1. P63mc InN(11-20) on R-3m KNdTe2(10-11): ML-r2SCAN+rVV10 (remark: this method failed a lab check) ideal work of separation 0.7 J/m^2
2. film of ScAlN2(110) [wurtzite (10-10)] on PtSe2(0001): ML-r2SCAN+rVV10 (remark: this method failed a lab check) ideal work of separation 0.6 J/m^2
3. film of hexagonal C(0001) on Ba2ZrS4(101): ML-r2SCAN+rVV10 (remark: this method failed a lab check) ideal work of separation 0.3 J/m^2
4. P-4m2 InGaSb2(100) [zincblende (110)] on Pnma YAlO3(001): ML-r2SCAN+rVV10 (remark: this method failed a lab check) ideal work of separation 0.7 J/m^2
5. film of Cu6Sn5(001) on CoGa(111): ML-r2SCAN+rVV10 (remark: this method failed a lab check) ideal work of separation 3.3 J/m^2
6. film of TlBiTe2(0001) on CaS(100), coincidence cell 2: ML-r2SCAN+rVV10 (remark: this method failed a lab check) ideal work of separation 0.3 J/m^2
7. film of CaHCl(001) on TiAl3(001), coincidence cell 2: ML-r2SCAN+rVV10 (remark: this method failed a lab check) ideal work of separation 0.6 J/m^2
8. R-3m B6As(0001) on R-3m RbHoSe2(10-14): ML-r2SCAN+rVV10 (remark: this method failed a lab check) ideal work of separation 1.0 J/m^2
9. film of ZnTe(110) on TiN(100): ML-r2SCAN+rVV10 (remark: this method failed a lab check) ideal work of separation 0.5 J/m^2
10. film of BaO(100) on Gd2BiO2(103): ML-r2SCAN+rVV10 (remark: this method failed a lab check) ideal work of separation 1.0 J/m^2
11. film of Ti5Te4(110) on LaSeF(0001): ML-r2SCAN+rVV10 (remark: this method failed a lab check) ideal work of separation 0.7 J/m^2
12. Cmcm InBr(010) on P-1 In4Sn3O12(001): ML-r2SCAN+rVV10 (remark: this method failed a lab check) ideal work of separation 0.8 J/m^2
13. film of Ta2C(10-10) on MgCN2(01-12): ML-r2SCAN+rVV10 (remark: this method failed a lab check) ideal work of separation 1.7 J/m^2
14. film of LiCl(100) on SnO2(101): ML-r2SCAN+rVV10 (remark: this method failed a lab check) ideal work of separation 0.8 J/m^2
15. Im-3m Ta(110) on Fd-3m Mg2GeO4(110): ML-r2SCAN+rVV10 (remark: this method failed a lab check) ideal work of separation 3.0 J/m^2
16. film of K(110) on LiCoO2(0001): ML-r2SCAN+rVV10 (remark: this method failed a lab check) ideal work of separation 0.8 J/m^2
17. film of RbH(100) on Xe(100), coincidence cell 2: ML-r2SCAN+rVV10 (remark: this method failed a lab check) ideal work of separation 0.1 J/m^2
18. film of V2AlC(0001) on ZnTiO3(0001): ML-r2SCAN+rVV10 (remark: this method failed a lab check) ideal work of separation 2.3 J/m^2
19. film of In4Te3(010) on InGaAs2(001) [zincblende (100)]: ML-r2SCAN+rVV10 (remark: this method failed a lab check) ideal work of separation 0.5 J/m^2
20. film of Ti3InN(110) on hexagonal Si3N4(11-20): ML-r2SCAN+rVV10 (remark: this method failed a lab check) ideal work of separation 4.2 J/m^2
21. film of Cr2AlC(0001) on tetragonal HfO2(100): ML-r2SCAN+rVV10 (remark: this method failed a lab check) ideal work of separation 2.0 J/m^2
22. film of Pt3Te4(0001) on ZnO2H2(101): ML-r2SCAN+rVV10 (remark: this method failed a lab check) ideal work of separation 0.4 J/m^2
23. film of PaN(100) on TiN(100): ML-r2SCAN+rVV10 (remark: this method failed a lab check) ideal work of separation 2.3 J/m^2
24. film of ThOS(001) on MoO3(100): ML-r2SCAN+rVV10 (remark: this method failed a lab check) ideal work of separation 0.3 J/m^2